A fitted model's guesses for real and hypothetical materials (not calculations)

With ML-r²SCAN, we obtain for V₆CrAl₂(0001) (space group P3̄m1) an E_surf of 2.4 J m-2. Calculations on Mg₅Sb₄O₁₅ (space group P1) with ML-PBEsol+U (remark: without LO-TO splitting) yield a maximum zone-center phonon frequency (no LO-TO splitting) of 783 cm^-1. Calculations on C₃H₉AsN₆O₄ (space group P1̄) with ML-r²SCAN+rVV10 yield a m_h* of 11 m₀. With ML-r²SCAN, we obtain for Ca in Mo at 600 K a free energy of grain boundary segregation of -1.5 eV. Calculations on Mn3Rh (space group Cmcm) with ML-HSE yield a predicted band-gap energy of 0.0 eV. With ML-r²SCAN+rVV10, we obtain for BaAg2BiSb (space group P3m1) a predicted band-gap energy of 0.0 eV. With ML-r²SCAN with HSE06 band edges, we obtain for C incorporated on the O sublattice in Ca₃Zn₃Te₂O₁₂ garnet (growth conditions giving the lowest defect formation energy) (remark: further charges may be stable) a defect formation energy E^f for a mid-gap Fermi level of 5.6 eV. With ML-r²SCAN, we obtain for Cs₂Nb₂W₆C₁₃ (space group P6/mmm) a predicted band-gap energy of 0.0 eV. Calculations on BFeWRe (space group R3̄) with ML-r²SCAN yield a bulk modulus B of 286 GPa. Calculations on F incorporated on the O sublattice in dimagnesium diphosphate (Mg₂P₂O₇) (space group C2/m) with ML-HSE (remark: further charges may be stable) yield a (0/-) defect level above the top of the valence band of 4.7 eV. With ML-HSE, we obtain for Mn incorporated on the Mo sublattice in Sr₃MoN₄ (space group Pmn2₁) (remark: further charges may be stable) a (+/0) defect level above the top of the valence band of 0.7 eV. Calculations on the spinel-type MgAl₂O₄(001)/CuAu(101) interface with ML-r²SCAN+rVV10 (remark: this method failed a lab check) yield a work of separation W_sep of 0.7 J m-2. With ML-r²SCAN, we obtain for Ba₉Zr₆TaPb₁₀O₃₆ (space group C2/c) a predicted band-gap energy of 0.0 eV. Calculations on Cu₂InGaO₄ (space group P3̄m1) with ML-r²SCAN+rVV10 yield a m_h* of 3.1 m₀. Calculations on ZrO₂ covered by Pt₃Nb with ML-r²SCAN (remark: a learned potential made the glass; this method failed a lab check) yield an eWF of 4.6 eV. With ML-HSE, we obtain for Sr₃FeNbO₇ (space group Fmm2) an ε_inf of 4.3. With an ML model of a dielectric-dependent hybrid with spin–orbit coupling, we obtain for the SrZr₀.₅Sn₀.₅O₃/K₀.₅Ag₀.₅Nb₀.₂₅Sb₀.₇₅O₃ interface grown on BaTiO₃(001) (remark: this method failed a lab check) a valence band lineup (SrZr₀.₅Sn₀.₅O₃ measured from K₀.₅Ag₀.₅Nb₀.₂₅Sb₀.₇₅O₃) of -0.7 eV. Calculations on the Hf₀.₆Ho₀.₄O₁.₁N₀.₄₇/4H-SiC insulator-semiconductor interface with ML-r²SCAN with hybrid band edges (remark: a learned potential made the glass; this method failed a lab check; 4f levels left out) yield a conduction-band offset ΔE_c (Hf₀.₆Ho₀.₄O₁.₁N₀.₄₇ relative to 4H-SiC) of 0.1 eV. Calculations on I-43d Y2C3(110) on Pa-3 ZnSe2(100) with ML-r²SCAN+rVV10 (remark: this method failed a lab check) yield a work of separation W_sep of 3.1 J m-2. Calculations on B–Si–Li–O glass (17.9 at.% B, 17.5 at.% Si, 1.9 at.% Li and 62.8 at.% O) with ML-r²SCAN with HSE06's shift (remark: a learned potential made the glass; this method failed a lab check) yield a predicted optical band gap E_g from the Tauc plot of 8.1 eV. Calculations on amorphous Ge27Al8Te4S59Se2 with an ML model of a learned potential yield a density of 2.8 g cm⁻³. With ML-r²SCAN, we obtain for TiTa₃Pt₄ (space group Pmm2) a rigidity modulus of 102 GPa. Calculations on Si–Zr–Al–O glass (21.2 at.% Si, 7.9 at.% Zr, 5.1 at.% Al and 65.8 at.% O) with ML-r²SCAN+rVV10 (remark: a learned potential made the glass) yield a formation energy of -3.1 eV per atom. With ML-GGA-PBEsol, we obtain for Cu₂Ir₂Pt (space group I4/mmm) a predicted band-gap energy of 0.0 eV. With ML-r²SCAN, we obtain for Sc₁₅Cu₁₀C₃S₁₈ (space group P4̄m2) a ΔE_f of -1.4 eV per atom. With ML-HSE, we obtain for Th4Ti3Ge2N12 (space group Cm) a predicted band-gap energy of 2.1 eV. Calculations on AgCs5I6 (space group C2/m) with ML-r²SCAN+rVV10 yield a ΔE_f of -1.5 eV per atom. Calculations on HfO₂ covered by crystalline TiZrSb₂ with ML-r²SCAN (remark: a learned potential made the glass; this method failed a lab check) yield an eWF of 3.7 eV. With ML-r²SCAN with HSE06 band edges, we obtain for Ga on Si's site in GaSiAsO5 (space group P21) (in the growth that favours it most) (remark: further charges may be stable) a defect formation energy E^f for a mid-gap Fermi level of 0.5 eV. Calculations on Cs2NiO3 (space group Cmcm) with ML-r²SCAN+U yield a bulk modulus B of 33 GPa. Calculations on O incorporated on the F sublattice in rhodium(III) fluoride (RhF₃) (space group R3̄c) with ML-r²SCAN with HSE06 band edges (remark: further charges may be stable) yield a (+/0) defect level above the top of the valence band of 0.6 eV. Calculations on Li₂SnI₄ (space group P2₁/m) with ML-r²SCAN+rVV10 yield a m_h* of 0.9 m₀.